Neural-network predictions for real and hypothetical materials (not first-principles results):

Calculations on BaCa2Si3O9 (I41/a) with ML-HSE06 hybrid DFT yield an electronic permittivity of 2.79. With ML-HSE06 hybrid DFT, we obtain for C19H14Cl2O2 (P-1) an electronic permittivity of 3.00. With ML-r2SCAN with HSE06's shift, we obtain for Pb47Ta53 amorphous alloy (remark: a learned potential made the glass; this method failed a lab check) a predicted Tauc gap of 1.92 eV. Calculations on amorphous P11Se82Te7 with ML-r2SCAN meta-GGA (remark: a learned potential made the glass) yield a static dielectric constant of 11.0. Calculations on Y3ScAlCu4Te6S3 (Cm) with ML-r2SCAN+rVV10 yield a mean electron effective mass of 0.88 m_e. Calculations on amorphous Al54Si24Cr12Ti10 oxide with ML-r2SCAN with HSE06's shift (remark: a learned potential made the glass; this method failed a lab check) yield a predicted Tauc gap of 4.24 eV. Calculations on ordered Ba0.5Ca0.5Au2Ga (R-3m) with ML-r2SCAN meta-GGA yield a shear modulus of 18.6 GPa. Calculations on RaLa7As6TeS (Pmmm) with ML-r2SCAN+rVV10 yield a predicted band gap of 0.00 eV. With ML-r2SCAN meta-GGA, we obtain for MnWC2 (P63/mmc) a bulk modulus of 284 GPa. Calculations on the (10-1) Sc2TiO5 surface (C2/c) with ML-r2SCAN+rVV10 yield an ionization energy of 7.04 eV. Calculations on CaGeSi2 (Cmcm) with ML-r2SCAN meta-GGA yield a plasma frequency of 5.33 eV. Calculations on Ca2Nb4V3Mo (Cmcm) with ML-r2SCAN meta-GGA yield a plasma frequency of 2.65 eV. Calculations on a C2/m Ni3Sn4(001) contact to Pm-3m ScF3(100), coincidence cell 2 with ML-r2SCAN+rVV10 with HSE06 band edges (remark: this method failed a lab check) yield an electron barrier of 1.93 eV. With ML-r2SCAN+rVV10 with HSE06 band edges, we obtain for P42/mnm MgF2(110)/Pm-3m Sr3BiN(110) a valence offset (film less substrate) of -7.25 eV. Calculations on ScIr2Ga (Fm-3m) with ML-r2SCAN meta-GGA yield a predicted band gap of 0.00 eV. Calculations on Na4Sr2La3Tl6 (R3) with ML-r2SCAN, quasi-harmonic to first order yield a mean linear thermal expansion at 300 K by r2SCAN of 23.0 10⁻⁶/K. With an ML model of the study of adsorption in HSE06+D4 (starting from r2SCAN's structures), we obtain for the (041) MgMoB4 surface (Pbam) an adsorption energy of O by HSE06+D4 of -2.04 eV. Calculations on the (010) C11H14N2O2 surface (C2/c) with ML-r2SCAN+rVV10 yield an ionization energy of 5.24 eV. With an ML model of a dielectric-dependent hybrid + spin-orbit coupling, we obtain for β-Al0.5In0.25Ga1.25O3/β-AlGaO3 on β-Al0.5In0.5GaO3(001) (remark: this method failed a lab check) an electron barrier from the first layer into the second of 0.60 eV. With ML-r2SCAN meta-GGA, we obtain for the (010) K2NaBN2 surface (Ibam) an ionization energy of 1.51 eV. With an ML model of the study of a defect (r2SCAN, against HSE06's band edges), we obtain for a F dopant on an O site (FO) in Na2GdYO4 (I-4m2) (remark: further charges may be stable) a defect's formation energy in mid-gap, under the growth that favours it of -0.60 eV. With ML-r2SCAN with HSE06's shift, we obtain for a-Hf0.74Zr0.17Al0.09O1.955 (remark: a learned potential made the glass; this method failed a lab check) a predicted Tauc gap of 5.36 eV. With ML-r2SCAN meta-GGA, we obtain for YbHfGe3 (P63/mmc) a formation energy of -0.64 eV/atom. With ML-r2SCAN meta-GGA, we obtain for the (100) LaPtCuSi2 surface (I-4m2) a surface energy of 1.40 J/m2. Calculations on In0.1875Al0.75Ga0.0625As/InAs grown on GaAs(001) with ML-HSE06 + spin-orbit coupling (remark: this method failed a lab check) yield a hole barrier from the first layer into the second of -0.66 eV. With ML-r2SCAN+rVV10, we obtain for CsAuNpS3 (Cmcm) a hole mass of 2.02 m_e. Calculations on La3Ta2Al2Te5S (Immm) with ML-r2SCAN+rVV10 yield a plasma frequency of 2.48 eV. With ML-r2SCAN+rVV10, we obtain for the Li2WS4 homobilayer (remark: this method failed a lab check) a work of separation of 0.179 J/m². With an ML model of a dielectric-dependent hybrid + spin-orbit coupling, we obtain for NaTaO3/SrGeO3 on K0.5Ag0.5TaO3(001) (remark: this method failed a lab check) an electron barrier from the first layer into the second of -1.72 eV. With ML-r2SCAN meta-GGA, we obtain for a neutral O monovacancy (VO) in bilayer iridate Sr3Ir2O7 (I4/mmm) (O-rich limit) a formation energy of 3.13 eV. Calculations on ordered CaTe0.25Se0.75 (P2/c) with ML-r2SCAN and r2SCAN+rVV10 yield a static dielectric constant of 11.3. With ML-r2SCAN+rVV10 with HSE06 band edges, we obtain for a Pmmn CuTe(001) contact to C2/c Nb2O5(100) (remark: this method failed a lab check) an electron barrier of 0.43 eV.